Machine-learning estimates, not calculations

At the ML-HSE06 level, an extra, interstitial Cr atom beside substitutional Ba on the In sublattice in CuAu-I ordered InGaAs2 (P-4m2) (an ordered alloy) shows a pair binding energy for a Fermi level at the conduction band's bottom of 0.5 eV. At the ML-r2SCAN level, interstitial Co in the 0 charge state in zinc-blende ZnS shows a kinetic barrier to long-range diffusion of 0.4 eV. At the ML-predicted HSE06 level, Mn(i) [+1] in GaN (P63mc) (wurtzite) shows a kinetic barrier to long-range diffusion of 1.27 eV. According to surrogate r2SCAN, vacancy-mediated copper diffusion in SiC (P63mc) (4H, on C's site, paired with a vacancy of C, charge +1) has a migration enthalpy of 3.9 eV. At the estimated HSE06 level, the Sb_Ge-Cl_i complex in diamond-cubic Ge (Fd-3m) shows an energy released by the reaction Sb_Ge(+1) + Cl_i(0) + e⁻ → Sb_Ge–Cl_i(0) of 0.34 eV. According to estimated HSE06, Si on Al's site next to Zr on Al's site in θ-Al2O3 has a binding energy of the pair in charge state +2 of -0.41 eV. According to ML-predicted HSE06, a complex of a vacancy on the O sublattice and the As-on-Ga substitution at nearest-neighbour separation in β-Ga2O3 (remark: shallow levels aren't counted) has a E(+2/0) − E_VBM of 2.95 eV. At the ML-predicted HSE06 level, the nearest-neighbour configuration of substitutional Hf on the Si site and the Y_Si substitutional defect in orthorhombic Si2N2O (remark: shallow levels aren't counted) shows a thermodynamic charge transition level (-1/-2) from the valence band of 6.35 eV.